Neural-network predictions for real and hypothetical materials.

[ML-hybrid DFT (HSE06)] Ti7Mg7Ge2Te24 in C2/m, #12: predicted band gap = 0.13 eV
[ML-hybrid DFT (HSE06)] (10-11)-oriented SrLiPO4 surface in P61, #169, from the bulk band edges: ionization energy = 6.83 eV
[an ML model of a learned potential] non-crystalline Se72Sb12Si9As7: density = 4.23 g/cm³
[ML-r2SCAN with HSE06 band edges] TiCo3/Si(111) (remark: this method failed a lab check): electron barrier = 0.49 eV
[ML-r2SCAN+rVV10] amorphous Ge50Ti46Ta4 oxide (remark: a learned potential made the glass): density = 4.01 g/cm³
[ML-hybrid DFT (HSE06)] Ga3Tl3Se10 in P2/c, #13: predicted band gap = 1.83 eV
[ML-DFT (r2SCAN)] Sc2NiS4 in P63/mmc, #194: predicted band gap = 0.79 eV
[ML-r2SCAN+rVV10] Cu3Au(111) bonded to HfGeO4(001) (remark: this method failed a lab check): work of separation = 0.74 J/m²
[ML-DFT (r2SCAN)] (010)-oriented AlSbO4 surface in Cmmm, #65: surface energy = 0.69 J/m2
[ML-hybrid DFT (HSE06)] (101)-oriented RuAl2O5 surface in Pnnm, #58, from the bulk band edges: ionization energy = 6.82 eV
[ML-r2SCAN+rVV10] MoNiCoNO7 in Pnma, #62: bulk modulus = 88 GPa
[ML-DFT (r2SCAN)] GeNiN2 in Pmc21, #26: electronic permittivity by r2SCAN = 8.1
[ML-r2SCAN+U] MgGa2O4 in Imma, (110) surface, from the bulk band edges: ionization energy = 6.65 eV
[ML-DFT (r2SCAN)] Lu4Sr2Si9CN16 in Cm, #8: shear modulus = 106 GPa
[ML-DFT (r2SCAN)] NiMnO4B in Pnma, #62: bulk modulus = 164 GPa
[ML-RPBE] ScMg2Ni9 in R-3m, (0001) surface: adsorption energy of C by RPBE = 1.80 eV
[ML-r2SCAN on a learned potential's paths] Y5Ga3 in P63/mcm, Y migration by the vacancy mechanism, path: the easiest: migration barrier = 0.78 eV
[ML-r2SCAN+rVV10] bilayer CrPSe3 (remark: this method failed a lab check): work of separation = 0.287 J/m²
[ML-DFT (PBEsol)] RuZr2LiC2O2 in R-3m, #166: bulk modulus = 175 GPa
[ML-DFT (r2SCAN)] PtPdLa4O10 in P-1, #2: electronic permittivity = 6.05
[ML-r2SCAN with HSE06 band edges] Ca2Ba3Si2N6 in C2/c, #15, V_N (remark: further charges may be stable): transition level above valence band (+1/0) = 2.37 eV
[ML-HSEsol] Mg27SSe26 in F-43m: energy of formation = -1.43 eV/atom
[ML-DFT (r2SCAN)] InNb2C in Cmcm, #63: bulk modulus = 166 GPa
[ML-DFT (r2SCAN)] Ti4PbCd3O12 in Pm, #6: energy of formation = -2.52 eV/atom